| Formula | Space group | Method | Average interband ε₂ between 800 and 2500 nm |
|---|---|---|---|
| SrNiGe2Ga | I4mm | ML-r²SCAN | 43.5 |
| Zr$_{2}$PdIr | #65 | ML-r²SCAN | 35.0 |
| CaRuRhSn$_{2}$ | #194 | ML-r²SCAN | 27.8 |
| Ta$_{4}$Nb$_{2}$As$_{4}$PdSe$_{12}$ | #164 | ML-r²SCAN | 13.6 |
| SmRhGe$_{3}$ | #107 | ML-r²SCAN | 31.4 |
| BaAl$_{5}$Ga$_{4}$Pd$_{2}$Pt | #166 | ML-r²SCAN | 32.5 |
| Ca2MgPd4In3 | P-4m2 | ML-r²SCAN | 39.0 |
| HoTiHg$_{2}$Ge$_{2}$Pd$_{7}$ | #139 | ML-r²SCAN | 34.3 |
| Ce$_{3}$Cu$_{2}$P$_{3}$ | #63 | ML-r²SCAN | 14.4 |
| CaRu2PdGa4 | R-3m | ML-r²SCAN | 28.5 |
| GeAlSi$_{2}$ | #99 | ML-r²SCAN | 8.2 |
| Sc$_{15}$IrGe$_{32}$ | #8 | ML-r²SCAN | 49.3 |
| Ca$_{3}$Mg$_{2}$TaWAu | #123 | ML-r²SCAN | 34.8 |
| BaPd3Rh4O12 | Im-3 | ML-r²SCAN | 8.7 |
| Nd$_{3}$Nb$_{2}$Ga$_{3}$Ni$_{6}$Ru$_{3}$ | #125 | ML-r²SCAN | 39.9 |
| BaPtAgZn | #160 | ML-r²SCAN | 31.8 |
| Sc$_{2}$AlSi | #47 | ML-r²SCAN | 24.4 |
| Ag$_{14}$AuSn | #38 | ML-r²SCAN | 49.3 |
| La3Sc4Ni2Ge4Rh2 | Amm2 | ML-r²SCAN | 29.1 |
| YCuTe | #194 | ML-r²SCAN | 15.3 |
| ScIrIn$_{2}$ | #63 | ML-r²SCAN | 27.9 |
| Co$_{2}$NiPt$_{3}$Si$_{4}$ | #115 | ML-r²SCAN | 26.5 |
| TiRhCdGe | #119 | ML-r²SCAN | 29.8 |
| Ga$_{3}$Al$_{8}$ | #12 | ML-r²SCAN | 72.2 |
| Y$_{2}$Pd$_{4}$GeP$_{3}$ | #115 | ML-r²SCAN | 30.9 |
| NbVBi$_{4}$ | #71 | ML-r²SCAN | 37.1 |
| Ba$_{6}$Ca$_{6}$ZnAu$_{2}$S$_{5}$ | #162 | ML-r²SCAN | 18.8 |
| Zr$_{2}$MoGa$_{2}$ | #15 | ML-r²SCAN | 34.0 |
| BaPd$_{2}$PtBi$_{4}$ | #166 | ML-r²SCAN | 35.1 |
| CuAg$_{8}$ | #12 | ML-r²SCAN | 3.2 |
| Ir$_{2}$SnSi | #11 | ML-r²SCAN | 17.6 |
| DyTiCu3GePd3 | P2/m, no. 10 | ML-r²SCAN | 36.7 |